Approximate values from a learned model (not calculations):

The (10-11) surface of RhMn₂O₆ (No. 162) was studied in an ML model of the study of adsorption in HSE06+D4 (starting from r2SCAN+rVV10's structures), where its E_ads(H) from HSE06+D4 equals -1.9 eV.
Within ML-RPBE, the (001) surface of Ca₂PH₃ (No. 129) is found to have a RPBE adsorption energy of N of 0.9 eV.
The (201) surface of ZnCo₂La₂ (No. 127) was studied in ML-RPBE, where its RPBE adsorption energy of N equals -1.0 eV.
Within ML-RPBE, the (010) surface of AuNb₂B₃ (No. 63) is found to have a RPBE adsorption energy of H of -0.1 eV.
Within an ML model of the study of adsorption in HSE06 (starting from r2SCAN's structures), the (111) surface of Ga₃Sr₂O (No. 69) is found to have a H adsorption energy (HSE06) of -0.6 eV.
The (201) surface of Ru₃Ti₂HfO₁₂ (No. 123) was studied in ML-RPBE, where its ΔE_ads(CO) at the RPBE level equals -1.3 eV.
Within ML-RPBE, the (1-10) surface of HgV₂Ta₂Ac₂O₁₄ (No. 1) is found to have a ΔE_ads(OH) at the RPBE level of 1.5 eV.
Within an ML model of the study of adsorption in HSE06+D4 (starting from r2SCAN's structures), the (100) surface of ordered Ga₀.₂₅In₀.₇₅Sb (No. 215) is found to have an E_ads(H) from HSE06+D4 of 0.5 eV.
The (100) surface of GaMn₄Se₈ (No. 216) was studied in ML-DFT (r2SCAN), where its adsorption energy of OOH calculated with the r²SCAN functional equals 4.0 eV.
Within ML-DFT (r2SCAN), the (110) surface of AlCrB₅W₆ (No. 225) is found to have an Ead of Cl using r²SCAN of -1.9 eV.
The (211) surface of Mn₂BiSrO₆ (No. 44) was studied in ML-DFT (r2SCAN), where its adsorption energy of NH₃ calculated with the r²SCAN functional equals -1.2 eV.
Within an ML model of the study of adsorption in HSE06 (starting from r2SCAN's structures), the (31-1) surface of Al₂NiNb₂ (No. 12) is found to have an O adsorption energy (HSE06) of -2.2 eV.